Estimated by a model fitted to DFT

compound  symmetry  system  theory  result
beta-Si3N4  -  Ag substitutional on Si adjacent to a C substitutional on N  ML-estimated HSE06  binding energy of the complex (energy cost of separating the pair) for Ag(Si)^{0} + C(N)^{1+} ⇌ (Ag(Si)–C(N))^{1+} 2.45 eV
rhombohedral LaAlO3  R-3c  In on Al's site next to interstitial C  ML-predicted HSE06  binding energy of the complex (energy cost of separating the pair) for In(Al)^{0} + C(i)^{0} ⇌ (In(Al)–C(i))^{0} 0.17 eV
InGaZnO4  P2/m  Sn substitutional on Ga adjacent to Fe in an interstitial position, ordered alloy structure  estimated HSE06  binding energy of the complex (energy cost of separating the pair) for Fermi energy at the conduction band edge 0.1 eV
Si  -  substitutional S dopant adjacent to Fe in an interstitial position  ML-HSE06  binding energy of the complex (energy cost of separating the pair) for neutral pair from neutral constituents 0.96 eV
MgO  -  Zn substitutional on Mg adjacent to a Mg monovacancy  surrogate HSE06  binding energy of the complex (energy cost of separating the pair) for neutral pair from neutral constituents 1.32 eV
rutile GeO2  P42/mnm  Ba substitutional on Ge adjacent to an O monovacancy  ML-estimated HSE06  binding energy of the complex (energy cost of separating the pair) for Fermi energy at the conduction band edge 1.48 eV
GaP  -  Na in an interstitial position adjacent to vanadium in an interstitial position  ML-HSE06  binding energy of the complex (energy cost of separating the pair) for Na(i)^{1+} + vanadium(i)^{1+} ⇌ (Na(i)–vanadium(i))^{2+} -0.1 eV
alpha-Al2O3  R-3c  Ge on Al's site next to interstitial Co  ML-predicted HSE06  binding energy of the complex (energy cost of separating the pair) for Ge(Al)^{2-} + Co(i)^{1-} ⇌ (Ge(Al)–Co(i))^{3-} 1.27 eV